Surrogate-model predictions

- zirconium orthosilicate [I41/amd], defect pair of scandium replacing zirconium and germanium replacing silicon (ScZr–GeSi): ML-predicted HSE06 pairing energy ((Ge_{Si}-Sc_{Zr})^+1 from Ge_{Si}^+1 + Sc_{Zr}^0, > 0 is attractive) 0.16 eV
- c-boron nitride, defect pair of tantalum replacing boron and germanium replacing boron (TaB–GeB): ML-HSE06 pairing energy (n-type limit, EF = Ec, > 0 is attractive) 1.71 eV
- wurtzite aluminum nitride, defect pair of tellurium replacing nitrogen and lutetium replacing aluminum (TeN–LuAl): estimated HSE06 pairing energy ((Lu_{Al}-Te_{N})^+1 from Lu_{Al}^0 + Te_{N}^+1, > 0 is attractive) 0.15 eV
- wurtzite ZnO [P63mc], F on O's site next to interstitial Zn: ML-HSE06 pairing energy ((F_{O}-Zn_{i})^+1 from F_{O}^+1 + Zn_{i}^+2 + 2 e⁻, > 0 is attractive) -0.36 eV